{"formula": "largely disordered AuTi gate on a-ZrO2", "xc": "ML-r2SCAN", "remark": "a learned potential made the glass; this method failed a lab check", "effective work function [eV]": 3.81}
{"formula": "Ta3Sc gate on a-HfO2", "xc": "ML-r2SCAN", "remark": "a learned potential made the glass; this method failed a lab check", "effective work function [eV]": 3.48}
{"formula": "crystalline RuTi on amorphous Al2O3", "xc": "ML-r2SCAN", "remark": "a learned potential made the glass; this method failed a lab check", "effective work function [eV]": 4.12}
{"formula": "crystalline Pd gate on a-Al2O3, with 7 interfacial O atoms per nm²", "xc": "ML-r2SCAN", "remark": "a learned potential made the glass; this method failed a lab check", "effective work function [eV]": 6.49}
{"formula": "crystalline YZrN2 gate on a-Al2O3", "xc": "ML-r2SCAN", "remark": "a learned potential made the glass; this method failed a lab check", "effective work function [eV]": 3.07}
{"formula": "crystalline Zr on amorphous ZrO2 with 4.5 O/nm² between them", "xc": "ML-r2SCAN", "remark": "a learned potential made the glass; this method failed a lab check", "effective work function [eV]": 3.48}
{"formula": "AgSn gate on a-ZrO2", "xc": "ML-r2SCAN", "remark": "a learned potential made the glass; this method failed a lab check", "effective work function [eV]": 4.21}
{"formula": "SnSr gate on a-Al2O3", "xc": "ML-r2SCAN", "remark": "a learned potential made the glass; this method failed a lab check", "effective work function [eV]": 3.29}
{"formula": "largely disordered Mn3Pt gate on a-Al2O3", "xc": "ML-r2SCAN", "remark": "a learned potential made the glass; this method failed a lab check", "effective work function [eV]": 4.56}
{"formula": "CdPt on amorphous ZrO2", "xc": "ML-r2SCAN", "remark": "a learned potential made the glass; this method failed a lab check", "effective work function [eV]": 4.28}
{"formula": "largely disordered CdSc gate on a-ZrO2", "xc": "ML-r2SCAN", "remark": "a learned potential made the glass; this method failed a lab check", "effective work function [eV]": 3.50}
{"formula": "crystalline W3MoN4 gate on a-HfO2, with 4.5 interfacial O atoms per nm²", "xc": "ML-r2SCAN", "remark": "a learned potential made the glass; this method failed a lab check", "effective work function [eV]": 4.87}
{"formula": "crystalline Si gate on a-Al2O3", "xc": "ML-r2SCAN", "remark": "a learned potential made the glass; this method failed a lab check", "effective work function [eV]": 3.93}
{"formula": "Al3Si gate on a-ZrO2", "xc": "ML-r2SCAN", "remark": "a learned potential made the glass; this method failed a lab check", "effective work function [eV]": 3.67}
{"formula": "MgV gate on a-ZrO2", "xc": "ML-r2SCAN", "remark": "a learned potential made the glass; this method failed a lab check", "effective work function [eV]": 3.55}
{"formula": "crystalline Rh3Hf gate on a-Al2O3", "xc": "ML-r2SCAN", "remark": "a learned potential made the glass; this method failed a lab check", "effective work function [eV]": 4.54}
{"formula": "crystalline Al3Ta gate on a-Al2O3", "xc": "ML-r2SCAN", "remark": "a learned potential made the glass; this method failed a lab check", "effective work function [eV]": 3.74}
{"formula": "Os3Al on amorphous HfO2 with 2 O/nm² between them", "xc": "ML-r2SCAN", "remark": "a learned potential made the glass; this method failed a lab check", "effective work function [eV]": 4.36}
{"formula": "CoV gate on a-HfSiO4", "xc": "ML-r2SCAN", "remark": "a learned potential made the glass; this method failed a lab check", "effective work function [eV]": 4.20}
{"formula": "crystalline Hf3TiN4 gate on a-HfO2, with 7 interfacial O atoms per nm²", "xc": "ML-r2SCAN", "remark": "a learned potential made the glass; this method failed a lab check", "effective work function [eV]": 4.50}
{"formula": "InZr gate on a-SiO2", "xc": "ML-r2SCAN", "remark": "a learned potential made the glass; this method failed a lab check", "effective work function [eV]": 4.04}
{"formula": "Sn3Pt gate on a-HfSiO4, with 2 interfacial O atoms per nm²", "xc": "ML-r2SCAN", "remark": "a learned potential made the glass; this method failed a lab check", "effective work function [eV]": 4.88}
{"formula": "crystalline Mo3WC4 gate on a-Al2O3", "xc": "ML-r2SCAN", "remark": "a learned potential made the glass; this method failed a lab check", "effective work function [eV]": 4.23}
{"formula": "crystalline Pd3TcC4 gate on a-ZrO2", "xc": "ML-r2SCAN", "remark": "a learned potential made the glass; this method failed a lab check", "effective work function [eV]": 4.28}